Ag4SCl2 (Fd-3m, cubic) was studied in ML-r²SCAN+rVV10 (remark: without LO-TO splitting), where its maximum zone-center phonon frequency (no LO-TO splitting) equals 291 cm-1.

Within ML-r²SCAN+U, ZnSc2O4 (Pbcm, orthorhombic) is found to have a ΔEf of -3.2 eV/atom.

Within ML-r²SCAN+rVV10 with HSE06 band edges, a F-on-S substitution in cadmium(II) sulfide (CdS) (P63mc, hexagonal) (under the most favorable growth conditions for the defect) (remark: further charges may be stable) is found to have an energy of defect formation with the Fermi level at the gap centre of 0.5 eV.

Within ML-r²SCAN+rVV10 with HSE06 band edges, a Fm-3m TaN (100)/I4/mmm BaO2 (001) Schottky contact (remark: this method failed a lab check) is found to have a Schottky barrier to the conduction band of 2.3 eV.

amorphous As59B37Al4 oxide was studied in ML-r²SCAN+rVV10 (remark: a learned potential made the glass), where its per-atom formation energy equals -1.9 eV/atom.

Within ML-DFT-r2SCAN, SrMg(AsO4)(OH) (P212121) is found to have a shear elastic modulus of 49 GPa.

a Zr5GaCu3(0001) slab (P63/mcm, hexagonal) was studied in ML-DFT-r2SCAN, where its vacuum work function equals 3.5 eV.

The (001) surface of Y4Ge5Si2 (P2/m) was studied in an ML model of the study of adsorption in HSE06 (starting from r²SCAN's structures), where its nitrogen adsorption energy calculated with the HSE06 hybrid functional equals -0.2 eV.

a SrCaAu2As2(1 1 2) slab (Imm2, orthorhombic) was studied in ML-DFT (LDA), where its surface formation energy equals 0.8 J m⁻².

Within ML-DFT-r2SCAN, a Li2BeSnSe4(0 1 0) slab (Pc, monoclinic) is found to have an ionization energy of 6.2 eV.

Within an ML model of the study of adsorption in HSE06 (starting from r²SCAN's structures), a NaTi2TaC2S2(0001) slab (R-3m, rhombohedral) is found to have a hydrogen adsorption energy calculated with the HSE06 hybrid functional of 0.4 eV.

glassy Ag2Ge3Te5 was studied in ML-r²SCAN+rVV10 (remark: a learned potential made the glass), where its Young modulus equals 33 GPa.

K2RuONCl5 (Pnma) was studied in ML-DFT-r2SCAN, where its mh* equals 12 m_0.

LiMn5NbZn2C4 (P2/m, monoclinic) was studied in ML-DFT-r2SCAN, where its ΔEf equals -0.1 eV/atom.

Within ML-r²SCAN, quasi-harmonic to first order, ScNbB2 (P63/mmc, hexagonal) is found to have a mean linear thermal expansion coefficient at 300 K from r2SCAN of 6 10⁻⁶/K.

Within ML-DFT-r2SCAN, a DyMg2Cu9(21-30) slab (P63/mmc, hexagonal) is found to have a vacuum work function of 3.9 eV.

Within ML-DFT-r2SCAN, AgC2O2 (P21/c, monoclinic) is found to have an ε∞ (r2SCAN) of 4.3.

Within ML-DFT-r2SCAN, a La3GaO6(14-50) slab (R-3, rhombohedral) (from the bulk band edges) is found to have an ionization energy of 4.6 eV.

Within ML-DFT-r2SCAN, CuBe2BSe4 (I-4, tetragonal) (absolute temperature 300 K) is found to have a kL (no isotope scattering) of 18 W/m·K.

Within ML-DFT-r2SCAN, a Ca3NiGe3(0 4 1) slab (Cmcm, orthorhombic) is found to have a surface formation energy of 0.8 J m⁻².

Within ML-DFT-r2SCAN, LiBa2IO6 (P21/c, monoclinic) (remark: without LO-TO splitting) is found to have a maximum zone-center phonon frequency (no LO-TO splitting) of 730 cm-1.

Within ML-DFT-r2SCAN, Al2O2(TeO3) (P-1, triclinic) (remark: without LO-TO splitting) is found to have a maximum zone-center phonon frequency (no LO-TO splitting) of 879 cm-1.

Mn on Al's site in Ca3Al2N4 (C2/c) was studied in ML-DFT-HSE06 (remark: further charges may be stable), where its acceptor ionization energy (0/-) equals 1.9 eV.

Within ML-HSE06 + SOC, a HgMgSe (Hg content 68.75%)/Cd0.5625Mg0.4375S0.25Se0.75 heterostructure on a (001) Hg0.5Mg0.5Se substrate (remark: this method failed a lab check) is found to have a ΔEc (Cd0.5625Mg0.4375S0.25Se0.75 relative to Hg0.6875Mg0.3125Se) of 1.0 eV.